ML-r2SCAN+rVV10 and r2SCAN predicts that ordered PbTe₀.₅S₀.₅ in Cm has a max. e31,f (clamped film) of 2.05 C m⁻². ML-DFT-r2SCAN gives CuIr₂NiSc₂ in Pnma a resistivity–mean free path product along the best axis of 13.6 ×10⁻¹⁶ Ω m². ML-r2SCAN+U and r2SCAN+U+rVV10 gives BeB2O4 in R-3 an optical polarizability of 4.71 Å³ per formula unit. ML-r2SCAN shifted to the HSE06 gap predicts that O₂₀Ru₉Sn in Ibam has a long-wavelength Δn of 0.242. ML-r2SCAN+rVV10 with HSE06 band edges gives I-42d CuGaSe2(110) on F-43m HoNiSb(110) (remark: 4f levels left out) a ΔEc (CuGaSe₂ relative to HoNiSb) of 0.26 eV. ML-DFT-r2SCAN predicts that Ba3SrNb2O9 in P-3m1 (at 300 K) has a lattice thermal conductivity at a crystallite size of 100 nm of 1.22 W/m·K. ML-r2SCAN+rVV10 gives Al₃₂O₄₇ in P1 (at 300 K) a c-axis phonon thermal conductivity kph of 16.2 W/m·K. ML-r2SCAN with spin–orbit coupling predicts that LaO₃Yb in R3̄c has a r2SCAN gap with SOC of 0.87 eV. ML-DFT-r2SCAN predicts that Ti3MoIr2 in P-3m1 has a hyperbolic bandwidth of 0.000 eV. ML-DFT-r2SCAN gives AgAuCa₂Mn₂₁Nb₁₄ in Fdd2 a L* of 79.8. ML-r2SCAN+rVV10 shifted to the HSE06 gap predicts that BiHMgRa in P3m1 has a refractive index at a wavelength of 589 nm of 3.58. ML-r2SCAN+rVV10 gives the NaF(001)–Al(001) interface (remark: this method failed a lab check) a work of adhesion Wad (at most 2γ_metal) of 0.298 J/m2. ML-r2SCAN+rVV10 shifted to the HSE06 gap predicts that C₂₀H₃₀Nb₄O₁₀ in P1̄ has a long-wavelength Δn of 0.149. ML-DFT-r2SCAN gives B₈HgPbSe₅ in P3̄ a V/N of 17.4 A^3/atom. ML-r2SCAN+U+rVV10 gives O₆ScSi₂ in P1̄ a B/G of 1.61. ML-DFT-r2SCAN gives As₃Sc₄Te in Cmmm a lowest bulk plasmon energy of 16.6 eV. ML-DFT-r2SCAN gives ordered Mg₀.₂₅Zn₀.₇₅S in Cc a predicted bandgap volume deformation potential αV of -4.64 eV. ML-r2SCAN+rVV10 gives the ZnTiO₃(0001)–Cd(0001) interface (remark: this method failed a lab check) a wetting angle of 38 °. ML-r2SCAN with HSE06's shift predicts that melt-quenched amorphous Bi-doped Al₂O₃ (21 cation % Bi) (remark: a learned potential made the glass; this method failed a lab check) has a refractive index (633 nm) of 1.887. ML-DFT-r2SCAN predicts that AgTaZr₂ in P4/mmm has an optical absorption per unit volume of a small spherical particle in water between 400 and 700 nm of 15.8 μm²/μm³. ML-DFT-r2SCAN gives La₂MgPd₂ in P4/mbm an interband contribution to ε2 at 1 eV of 36.4. ML-r2SCAN+rVV10 predicts that InYAs2 in R-3 has a m* of holes parallel to the (001) plane of 0.51 m0. ML-DFT-r2SCAN gives LaO₄Sb in C2/c a predicted dE_g^dir/d ln V of -4.62 eV. ML-DFT-r2SCAN gives Ca₆InNi₆Rh₅Si₁₈ in Aea2 a smallest principal Drude plasma energy ħω_p of 1.71 eV. ML-DFT-r2SCAN predicts that BaFe2Co10Ge10 in P-6 has a 13 component of the elastic stiffness tensor in Voigt notation of 82 GPa. ML-r2SCAN+rVV10 predicts that LuMg₂S₃ in P3̄m1 has a net spin moment of 0.000 μB per atom. ML-DFT-r2SCAN gives Co₂Pt₃V in P2₁ a predicted Eg (with SOC) of 0.00 eV. ML-r2SCAN with HSE06 band edges predicts that a N(O) center in BiBrO₂Pb in Cmcm (in the growth that favours it most) (remark: further charges may be stable) has an energy of formation for net charge -1 with the electron chemical potential at the VBM of 4.20 eV. ML-DFT-r2SCAN gives AsNSc₂ in P6₃/mmc a wavelength of the reflectance dip of 552 nm. ML-r2SCAN with spin–orbit coupling predicts that Li₅N₃O₄Si₃ in Cc has a conduction-electron spin splitting of 0.0 meV. ML-r2SCAN+rVV10 gives Pm-3m PrB6(111) on R-3m As(0001) a minimum atom–atom distance between film and substrate of 2.37 Å. ML-r2SCAN+rVV10 predicts that melt-quenched amorphous Si₀.₃₅₈B₀.₆₄₂:H (19 at.% H, mass density 2.495 g cm⁻³) (remark: a learned potential made the glass; the potential biases the coordination) has an average number of nearest neighbors per atom of 5.4.